Neural-network predictions for real and hypothetical materials.

Task: estimate the ML-r2SCAN+rVV10 with HSE06 band edges result for ML WSi2N4 in contact with Cu (110) (remark: this method failed a lab check).
Answer: electron barrier 0.5 eV

Q: What does ML-r2SCAN+rVV10 with HSE06 band edges give for ML PdS2 in contact with PtTe (remark: this method failed a lab check)?
A: The electron barrier is 0.8 eV.

Q: What does ML-r2SCAN+rVV10 with HSE06 band edges give for ML SnS in contact with W (111) (remark: this method failed a lab check)?
A: The electron barrier is 0.8 eV.

Task: estimate the ML-r2SCAN+rVV10 with HSE06 band edges result for ML antimonene in contact with Co (0001) (remark: this method failed a lab check).
Answer: electron barrier 0.8 eV

Task: estimate the ML-r2SCAN+rVV10 with HSE06 band edges result for monolayer SnS2 on VTe2 (remark: this method failed a lab check).
Answer: electron barrier 0.3 eV

Task: estimate the ML-r2SCAN+rVV10 with HSE06 band edges result for ML MoTe2 in contact with In (101) (remark: this method failed a lab check).
Answer: electron barrier 0.4 eV

Q: What does ML-r2SCAN+rVV10 with HSE06 band edges give for ML ZrNCl in contact with ZrSiSe (remark: this method failed a lab check)?
A: The electron barrier is 0.4 eV.

Q: What does ML-r2SCAN+rVV10 with HSE06 band edges give for monolayer Bi2Se3 on IrTe2 (remark: this method failed a lab check)?
A: The electron barrier is -0.4 eV.

Q: What does ML-r2SCAN+rVV10 with HSE06 band edges give for ML ZrS2 in contact with Ni (100) (remark: this method failed a lab check)?
A: The electron barrier is 0.5 eV.

Q: What does ML-r2SCAN+rVV10 with HSE06 band edges give for ML arsenene in contact with Mo (111) (remark: this method failed a lab check)?
A: The electron barrier is 1.1 eV.

Q: What does ML-r2SCAN+rVV10 with HSE06 band edges give for ML MoS2 in contact with 1T-TaS2 (remark: this method failed a lab check)?
A: The electron barrier is 1.1 eV.

Task: estimate the ML-r2SCAN+rVV10 with HSE06 band edges result for monolayer WS2 on Mo(111) (remark: this method failed a lab check).
Answer: electron barrier 0.7 eV

Task: estimate the ML-r2SCAN+rVV10 with HSE06 band edges result for ML MoS2 in contact with Ti (10-10) (remark: this method failed a lab check).
Answer: electron barrier 1.1 eV

Task: estimate the ML-r2SCAN+rVV10 with HSE06 band edges result for monolayer HfSe2 on Au(100) (remark: this method failed a lab check).
Answer: electron barrier 0.3 eV

Task: estimate the ML-r2SCAN+rVV10 with HSE06 band edges result for ML MoSe2 in contact with RuO2 (110) (remark: this method failed a lab check).
Answer: electron barrier 1.4 eV

Q: What does ML-r2SCAN+rVV10 with HSE06 band edges give for ML α-In2Se3 (tetrahedral In down) in contact with Ag (111) (remark: this method failed a lab check)?
A: The electron barrier is 0.2 eV.

Q: What does ML-r2SCAN+rVV10 with HSE06 band edges give for ML BiOI in contact with ZrSiTe (remark: this method failed a lab check)?
A: The electron barrier is 0.1 eV.

Q: What does ML-r2SCAN+rVV10 with HSE06 band edges give for ML HfS2 in contact with TiTe2 (remark: this method failed a lab check)?
A: The electron barrier is 0.3 eV.

Q: What does ML-r2SCAN+rVV10 with HSE06 band edges give for monolayer phosphorene on Fe(110) (remark: this method failed a lab check)?
A: The electron barrier is 0.6 eV.

Q: What does ML-r2SCAN+rVV10 with HSE06 band edges give for ML PtS2 in contact with Cu (100) (remark: this method failed a lab check)?
A: The electron barrier is 1.0 eV.

Q: What does ML-r2SCAN+rVV10 with HSE06 band edges give for ML GaTe in contact with NiAl (110) (remark: this method failed a lab check)?
A: The electron barrier is 0.6 eV.

Task: estimate the ML-r2SCAN+rVV10 with HSE06 band edges result for monolayer ZrS3 on Hf(0001) (remark: this method failed a lab check).
Answer: electron barrier 0.0 eV

Q: What does ML-r2SCAN+rVV10 with HSE06 band edges give for ML PdS2 in contact with MoSi2 (110) (remark: this method failed a lab check)?
A: The electron barrier is 0.7 eV.

Q: What does ML-r2SCAN+rVV10 with HSE06 band edges give for monolayer arsenene on Ta(111) (remark: this method failed a lab check)?
A: The electron barrier is 1.3 eV.

Q: What does ML-r2SCAN+rVV10 with HSE06 band edges give for ML SnS in contact with RuAl (110) (remark: this method failed a lab check)?
A: The electron barrier is 0.9 eV.

Task: estimate the ML-r2SCAN+rVV10 with HSE06 band edges result for ML BiOCl in contact with Fe (100) (remark: this method failed a lab check).
Answer: electron barrier -0.6 eV

Q: What does ML-r2SCAN+rVV10 with HSE06 band edges give for ML GeSe in contact with Ag (111) (remark: this method failed a lab check)?
A: The electron barrier is 0.8 eV.

Q: What does ML-r2SCAN+rVV10 with HSE06 band edges give for monolayer MoSe2 on Pt(111) (remark: this method failed a lab check)?
A: The electron barrier is 1.0 eV.

Task: estimate the ML-r2SCAN+rVV10 with HSE06 band edges result for monolayer HfS2 on RhTe2 (remark: this method failed a lab check).
Answer: electron barrier 0.3 eV

Task: estimate the ML-r2SCAN+rVV10 with HSE06 band edges result for monolayer WSSe (Se side down) on TiS2 (remark: this method failed a lab check).
Answer: electron barrier 2.0 eV

Q: What does ML-r2SCAN+rVV10 with HSE06 band edges give for ML ZrS2 in contact with Sb (01-12) (remark: this method failed a lab check)?
A: The electron barrier is 0.3 eV.

Q: What does ML-r2SCAN+rVV10 with HSE06 band edges give for ML WSi2N4 in contact with Ru (0001) (remark: this method failed a lab check)?
A: The electron barrier is 1.0 eV.